According to ML-DFT (r2SCAN), rhombohedral SrMg4Au2 (R-3m) has a density of states at the Fermi level of 0.446 per eV per atom.
At the ML-DFT (r2SCAN) level, cubic YIn2Al (Fm-3m) shows a density of states at the Fermi level of 0.403 per eV per atom.
According to ML-DFT (r2SCAN), rhombohedral CaHf3Mn8 (R3m) has a density of states at the Fermi level of 0.673 per eV per atom.
According to ML-DFT (r2SCAN), tetragonal VW3Cr2 (P4/mmm) has a density of states at the Fermi level of 0.482 per eV per atom.
At the ML-DFT (r2SCAN) level, triclinic Mn2FeIrNO3 (P1) shows a density of states at the Fermi level of 0.280 per eV per atom.
According to ML-DFT (r2SCAN), monoclinic Sc8Co14GeRu2 (P21) has a density of states at the Fermi level of 0.603 per eV per atom.
According to ML-DFT (r2SCAN), tetragonal La2MgIn8 (P4/mmm) has a density of states at the Fermi level of 0.464 per eV per atom.
According to ML-r2SCAN+rVV10, monoclinic Ba6Y2P (P21/c) has a density of states at the Fermi level of 0.704 per eV per atom.
At the ML-DFT (r2SCAN) level, orthorhombic Mn3Rh2 (Immm) shows a density of states at the Fermi level of 0.467 per eV per atom.
According to ML-DFT (r2SCAN), tetragonal Sc4Pd5Zn (P4/mmm) has a density of states at the Fermi level of 0.525 per eV per atom.
According to ML-DFT (r2SCAN), Zn2CaFe9 (R-3m) has a density of states at the Fermi level of 0.627 per eV per atom.
At the ML-DFT (r2SCAN) level, hexagonal V4AuGaN2 (P-6m2) shows a density of states at the Fermi level of 0.539 per eV per atom.
According to ML-DFT (r2SCAN), TaTi8Cd6Fe6 (R3m) has a density of states at the Fermi level of 0.604 per eV per atom.
According to ML-DFT (r2SCAN), Ho5Cd2O12 (C2/m) has a density of states at the Fermi level of 0.372 per eV per atom.
According to ML-DFT (r2SCAN), tetragonal Nb2Mg (I4/mmm) has a density of states at the Fermi level of 0.707 per eV per atom.
According to ML-DFT (r2SCAN), Rh3InGa2 (P4/mmm) has a density of states at the Fermi level of 0.298 per eV per atom.
At the ML-DFT (r2SCAN) level, monoclinic Ti2NaSi2 (C2/m) shows a density of states at the Fermi level of 0.517 per eV per atom.
At the ML-DFT (r2SCAN) level, orthorhombic Si3Cu2Al8 (Cmmm) shows a density of states at the Fermi level of 0.268 per eV per atom.
At the ML-DFT (r2SCAN) level, RuPt2Rh7 (Fm-3m) shows a density of states at the Fermi level of 1.21 per eV per atom.
According to ML-DFT (r2SCAN), tetragonal CaPd2Ga2 (I4/mmm) has a density of states at the Fermi level of 0.432 per eV per atom.
At the ML-DFT (r2SCAN) level, rhombohedral Ca2Zr6In3PdN2 (R3m) shows a density of states at the Fermi level of 0.476 per eV per atom.
At the ML-DFT (r2SCAN) level, cubic LiMgCo4 (F-43m) shows a density of states at the Fermi level of 0.677 per eV per atom.
At the ML-DFT (r2SCAN) level, tetragonal Sc2Cu2In (P4/mbm) shows a density of states at the Fermi level of 0.687 per eV per atom.
According to ML-DFT (r2SCAN), tetragonal Dy5Hf3N8 (P-4m2) has a density of states at the Fermi level of 0.167 per eV per atom.